Learned estimates of DFT results:

ML-r2SCAN+U+rVV10 predicts that the (01-12) surface of ZnIrF6 (space group R-3) has an E$_{vac}$ − E$_{VBM}$ of 8.03 eV.

ML-r2SCAN+rVV10 gives MnLiSe$_{2}$ (010) (space group Pnnm, #58) an E$_{vac}$ − E$_{VBM}$ of 5.47 eV.

ML-r²SCAN predicts that Mn$_{5}$PtBa$_{6}$O$_{18}$ (0001) (space group P3m1, #156) has an E$_{vac}$ − E$_{VBM}$ of 4.06 eV.

ML-r²SCAN gives Bi$_{2}$CaO$_{4}$ (121) (space group Pca2$_{1}$, #29) an E$_{vac}$ − E$_{VBM}$ of 5.04 eV.

ML-r²SCAN gives the (210) surface of Zn2TiO4 (space group Pnma) an E$_{vac}$ − E$_{VBM}$ of 7.25 eV.

ML-r2SCAN+rVV10 gives the (11-20) surface of In6Hg3S4O8 (space group R3m) an E$_{vac}$ − E$_{VBM}$ of 5.97 eV.

ML-r2SCAN+rVV10 gives InAgI$_{4}$ (011) (space group P2$_{1}$/c, #14) an E$_{vac}$ − E$_{VBM}$ of 6.31 eV.

ML-r2SCAN+rVV10 gives AgCd$_{6}$KFr$_{4}$S$_{9}$ (100) (space group P$\bar{1}$, #2) an E$_{vac}$ − E$_{VBM}$ of 4.00 eV.

ML-r²SCAN predicts that AlRbCs$_{2}$F$_{6}$ (110) (space group Fm$\bar{3}$m, #225) has an E$_{vac}$ − E$_{VBM}$ of 7.27 eV.

ML-r²SCAN predicts that chalcopyrite GaAgTe$_{2}$ (110) has an E$_{vac}$ − E$_{VBM}$ of 5.37 eV.

ML-r²SCAN gives Ga$_{2}$Cu$_{7}$O$_{10}$ (1$\bar{1}$3) (space group P$\bar{1}$, #2) an E$_{vac}$ − E$_{VBM}$ of 5.44 eV.

ML-r2SCAN+rVV10 gives the (20-1) surface of Cd3In2Te6 (space group C2) an E$_{vac}$ − E$_{VBM}$ of 5.42 eV.

ML-r2SCAN+rVV10 gives the (100) surface of Cs2NaAlBi2 (space group Ibam) an E$_{vac}$ − E$_{VBM}$ of 2.26 eV.

ML-r²SCAN gives AuRbO$_{2}$ (110) (space group Cmcm, #63) an E$_{vac}$ − E$_{VBM}$ of 3.62 eV.

ML-r²SCAN gives Ti$_{3}$La$_{2}$O$_{7}$Se$_{2}$ (100) (space group Cmc2$_{1}$, #36) an E$_{vac}$ − E$_{VBM}$ of 6.43 eV.

ML-r2SCAN+rVV10 predicts that ZrZnLa$_{2}$O$_{6}$ (10$\bar{1}$1) (space group R$\bar{3}$, #148) has an E$_{vac}$ − E$_{VBM}$ of 5.28 eV.

ML-r2SCAN+rVV10 gives Ga$_{2}$Mg$_{2}$Te$_{4}$S (0001) (space group P$\bar{3}$m1, #164) an E$_{vac}$ − E$_{VBM}$ of 4.80 eV.

ML-r2SCAN+rVV10 predicts that ordered GeSe$_{0.5}$S$_{0.5}$ (112) (space group P$\bar{4}$m2, #115) has an E$_{vac}$ − E$_{VBM}$ of 4.93 eV.

ML-r²SCAN gives GaNaBr$_{4}$ (100) (space group Cmcm, #63) an E$_{vac}$ − E$_{VBM}$ of 7.53 eV.

ML-r2SCAN+rVV10 gives the (10-10) surface of ScN (space group P63mc) an E$_{vac}$ − E$_{VBM}$ of 3.98 eV.

ML-r²SCAN predicts that C$_{2}$H$_{5}$N$_{11}$O$_{2}$ (001) (space group P$\bar{1}$, #2) has an E$_{vac}$ − E$_{VBM}$ of 6.77 eV.

ML-r²SCAN gives GaBiSiO$_{5}$ (010) (space group P2$_{1}$/c, #14) an E$_{vac}$ − E$_{VBM}$ of 7.17 eV.

ML-r2SCAN+rVV10 gives As$_{2}$O$_{5}$ (2$\bar{2}$1) (space group P$\bar{1}$, #2) an E$_{vac}$ − E$_{VBM}$ of 8.73 eV.

ML-r2SCAN+rVV10 predicts that SrNaP (10$\bar{1}$0) (space group P$\bar{6}$2m, #189) has an E$_{vac}$ − E$_{VBM}$ of 2.69 eV.

ML-r2SCAN+rVV10 gives the (041) surface of BaMnSc2S5 (space group Cmc21) an E$_{vac}$ − E$_{VBM}$ of 5.00 eV.

ML-r²SCAN gives the (210) surface of KHg(OCP)3 (space group Pnma) an E$_{vac}$ − E$_{VBM}$ of 5.73 eV.

ML-r²SCAN predicts that NSnSbO$_{6}$ (110) (space group P4$_{2}$nm, #102) has an E$_{vac}$ − E$_{VBM}$ of 7.63 eV.

ML-r2SCAN+U+rVV10 predicts that WLa$_{2}$O$_{6}$ (100) (space group P2$_{1}$/c, #14) has an E$_{vac}$ − E$_{VBM}$ of 6.07 eV.

ML-r2SCAN+rVV10 predicts that the (114) surface of Zn3TeSe2 (space group I-4m2) has an E$_{vac}$ − E$_{VBM}$ of 5.72 eV.

ML-r²SCAN gives HfNd$_{2}$S$_{5}$ (100) (space group Pnma, #62) (remark: 4f levels left out) an E$_{vac}$ − E$_{VBM}$ of 5.66 eV.

ML-r²SCAN gives Cr$_{2}$MgSe$_{4}$ (111) (space group Fd$\bar{3}$m, #227) an E$_{vac}$ − E$_{VBM}$ of 4.70 eV.

ML-r²SCAN predicts that AgK$_{2}$SbO$_{4}$ (112) (space group P4/mmm, #123) has an E$_{vac}$ − E$_{VBM}$ of 4.35 eV.